Provenance: each value below was estimated by a machine-learned model emulating the named method, and none was calculated or measured. Some random noise has been added.

Estimated pair binding energy (> 0 is attractive) for neutral pair from neutral constituents for a complex of interstitial vanadium and interstitial hydrogen in monoclinic HfO₂ (P2₁/c, no. 14) (ML-HSE06): 1.1 eV.
Turning to the C_i-Si_B associate in BN (F-43m, cubic), the ML-HSE06 pair binding energy for neutral pair from neutral constituents (isolated defects minus complex) amounts to 2.5 eV.
Within ML-HSE06, the binding energy Eb (neutral pair from neutral constituents, positive means attraction) for a B–vacancy defect pair (B_i–Va_Hf) in ferroelectric orthorhombic hafnium dioxide comes to 9.3 eV.
The E_b (neutral defects, positive = bound) obtained with ML-HSE06 for the (B(C)–Na(C)) defect complex in diamond (carbon) is 1.9 eV.
